## trigonal La$_3$HfAl$_{10}$IrRh$_7$ in No. 162
ML-r²SCAN results
magnetic moment per atom: 0.00 μB per atom

## orthorhombic bismuth selenide in No. 62, sulfur substituting for bismuth, growth conditions giving the lowest defect formation energy
ML-r²SCAN+rVV10 with HSE06 band edges results
remark: further charges may be stable
E$_{form}$ at the VBM (q = +1): 0.1 eV

## orthorhombic Mg$_8$SeS$_3$O$_{12}$ in No. 62
ML-r²SCAN+U results
T$_D$: 626 K

## Y(0001) on Ta2B(101) (CuAl2 structure)
ML-r²SCAN+rVV10 results
remark: this method failed a lab check
equilibrium wetting angle θ$_{eq}$: 0 °

## Ti2Zn2Sn in Cmmm
ML-r²SCAN results
remark: probably metallic, and in good metals electrons carry most of the heat
κ$_L$,min: 1.0 W/m-K

## I4/mmm Ca4P2O(001) on Pm-3m CsPbF3(100), fit 3
ML-r²SCAN+rVV10 results
interface dipole (ID): 1.1 eV

## rhombohedral La$_2$MgFe$_2$CuNi in No. 160
ML-r²SCAN results
elastic stiffness C13: 42 GPa

## hexagonal NiSn$_6$P$_4$ in No. 186
ML-r²SCAN results
reflectance (λ = 450 nm): 50 %

## tetragonal mercurous bromide in No. 139
ML-r²SCAN + SOC results
spin-splitting energy ΔE (VB): 0.0 meV

## monoclinic Y$_6$GaSe$_3$S$_2$ in No. 12
ML-r²SCAN+rVV10 results
reflectance (λ = 550 nm): 33 %

## Cu$_2$ZnGeSe$_4$(001) with an AlGaAs$_2$(001) [zincblende (100)] overlayer
ML-r²SCAN+rVV10 results
interface dipole (ID): 0.4 eV

## hexagonal Ca$_2$Ir$_3$Al in No. 194
ML-r²SCAN results
Young modulus: 135 GPa

## tetragonal Sc$_9$Zn$_6$In$_2$Cu$_{15}$ in No. 123
ML-r²SCAN results
ε″ (interband, 1.25 eV): 19

## tetragonal Hf$_5$Bi$_4$Ag in No. 123
ML-r²SCAN results
K/G: 2.3

## P10H8N6Se2Zn in Cmce
ML-r²SCAN + SOC results
spin-splitting parameter α of the valence band: 0.000 eV Å

## orthorhombic Rb$_2$Hg$_3$Se$_4$ in No. 72
ML-r²SCAN+rVV10 shifted to the HSE06 gap results
direct optical absorption onset E$_{onset}$ at 1 μm⁻¹: 2.4 eV